Machine-learning estimates for known or invented materials:

We ran ML-HSE06 on amorphous Ge36As22Te31Se11 (remark: a learned potential made the glass) and found that its predicted band gap E$_{g}$ excluding band-tail states is 1.4 eV.
When glassy Al$_{0.51}$Ta$_{0.26}$Si$_{0.23}$O$_{1.875}$ is calculated with ML-HSE06 (remark: a learned potential made the glass), the predicted gap with tail states is 5.0 eV.
We ran ML-r2SCAN+D3 on glassy As$_{49}$Sb$_{5}$Se$_{19}$Te$_{27}$ (remark: a learned potential made the glass) and found that its predicted band gap E$_{g}$ excluding band-tail states is 1.2 eV.
When glassy Si$_{0.67}$La$_{0.24}$Sr$_{0.09}$O$_{1.79}$ is calculated with ML-r2SCAN (remark: a learned potential made the glass), the predicted gap with tail states is 4.5 eV.
When amorphous As28Se11S61 is calculated with ML-r2SCAN+D3 (remark: a learned potential made the glass), the predicted band gap E$_{g}$ excluding band-tail states is 2.1 eV.
We ran ML-r2SCAN+D3 on glassy As$_{58}$Ge$_{42}$ (remark: a learned potential made the glass) and found that its predicted band gap E$_{g}$ excluding band-tail states is 1.3 eV.
When glassy Ge$_{11}$Si$_{20}$Te$_{69}$ is calculated with ML-HSE06 (remark: a learned potential made the glass), the predicted band gap E$_{g}$ excluding band-tail states is 1.5 eV.
We ran ML-HSE06 on amorphous As77Ga23 oxynitride with 33% N (remark: a learned potential made the glass) and found that its predicted gap with tail states is 3.3 eV.
We ran ML-HSE06 on glassy Al$_{0.75}$Si$_{0.21}$Sr$_{0.04}$O$_{1.585}$ (remark: a learned potential made the glass) and found that its predicted gap with tail states is 5.4 eV.
When glassy Ge$_{20}$Se$_{49}$Si$_{9}$Te$_{22}$ is calculated with ML-r2SCAN+D3 (remark: a learned potential made the glass), the predicted band gap E$_{g}$ excluding band-tail states is 1.4 eV.
When glassy Si$_{0.36}$Al$_{0.35}$La$_{0.21}$Ta$_{0.08}$O$_{1.76}$ is calculated with ML-r2SCAN (remark: a learned potential made the glass), the predicted gap with tail states is 4.3 eV.
We ran ML-HSE06 on glassy Ge$_{0.25}$S$_{0.75}$ (remark: a learned potential made the glass) and found that its predicted band gap E$_{g}$ excluding band-tail states is 3.2 eV.
When glassy As$_{29}$S$_{71}$ is calculated with ML-r2SCAN+D3 (remark: a learned potential made the glass), the predicted band gap E$_{g}$ excluding band-tail states is 2.2 eV.
We ran ML-r2SCAN on amorphous Al72Si16Y12 oxide (remark: a learned potential made the glass) and found that its predicted gap with tail states is 4.3 eV.
When glassy Ge$_{57}$S$_{5}$Se$_{31}$Te$_{7}$ is calculated with ML-HSE06 (remark: a learned potential made the glass), the predicted band gap E$_{g}$ excluding band-tail states is 1.6 eV.
When glassy Si$_{0.57}$Al$_{0.3}$Sr$_{0.13}$O$_{1.72}$ is calculated with ML-r2SCAN (remark: a learned potential made the glass), the predicted gap with tail states is 4.5 eV.
We ran ML-HSE06 on glassy Se$_{37}$Si$_{15}$Te$_{48}$ (remark: a learned potential made the glass) and found that its predicted band gap E$_{g}$ excluding band-tail states is 1.7 eV.
We ran ML-HSE06 on amorphous Sr67As17Y12Sc4 oxide (remark: a learned potential made the glass) and found that its predicted gap with tail states is 4.2 eV.
We ran ML-HSE06 on glassy Sb$_{41}$Se$_{44}$Si$_{15}$ (remark: a learned potential made the glass) and found that its predicted band gap E$_{g}$ excluding band-tail states is 1.7 eV.
We ran ML-HSE06 on amorphous Al76Si18Ti6 oxide (remark: a learned potential made the glass) and found that its predicted gap with tail states is 4.6 eV.
When glassy Al$_{0.92}$La$_{0.08}$O$_{1.5}$ is calculated with ML-r2SCAN (remark: a learned potential made the glass), the predicted gap with tail states is 4.1 eV.
We ran ML-r2SCAN on glassy Mg$_{0.6}$Al$_{0.25}$Si$_{0.15}$O$_{1.275}$ (remark: a learned potential made the glass) and found that its predicted gap with tail states is 3.8 eV.
We ran ML-r2SCAN+D3 on glassy Ga$_{26}$Si$_{65}$Te$_{9}$ (remark: a learned potential made the glass) and found that its predicted band gap E$_{g}$ excluding band-tail states is 1.6 eV.
When glassy Mg$_{0.46}$Al$_{0.37}$Si$_{0.17}$O$_{1.355}$ is calculated with ML-r2SCAN (remark: a learned potential made the glass), the predicted gap with tail states is 3.9 eV.
We ran ML-r2SCAN on glassy Sc$_{0.48}$Al$_{0.21}$Si$_{0.2}$Ti$_{0.11}$O$_{1.655}$ (remark: a learned potential made the glass) and found that its predicted gap with tail states is 3.5 eV.
When glassy As$_{31}$Ga$_{11}$Sb$_{18}$Se$_{32}$Te$_{8}$ is calculated with ML-r2SCAN+D3 (remark: a learned potential made the glass), the predicted band gap E$_{g}$ excluding band-tail states is 1.3 eV.
We ran ML-HSE06 on amorphous Sc52Li48 oxide (remark: a learned potential made the glass) and found that its predicted gap with tail states is 4.8 eV.
We ran ML-r2SCAN on amorphous S52Sc48 oxynitride with 24% N (remark: a learned potential made the glass) and found that its predicted gap with tail states is 3.0 eV.
When glassy Si$_{0.68}$La$_{0.26}$Mg$_{0.06}$O$_{1.81}$ is calculated with ML-HSE06 (remark: a learned potential made the glass), the predicted gap with tail states is 5.8 eV.
We ran ML-HSE06 on glassy As$_{12}$Ga$_{26}$S$_{54}$Si$_{8}$ (remark: a learned potential made the glass) and found that its predicted band gap E$_{g}$ excluding band-tail states is 2.8 eV.
We ran ML-HSE06 on amorphous As37Sb25S30Se8 (remark: a learned potential made the glass) and found that its predicted band gap E$_{g}$ excluding band-tail states is 1.9 eV.
We ran ML-HSE06 on glassy Si$_{0.85}$Al$_{0.11}$Ta$_{0.04}$O$_{x}$N$_{y}$ (N/(N+O) = 0.21) (remark: a learned potential made the glass) and found that its predicted gap with tail states is 4.3 eV.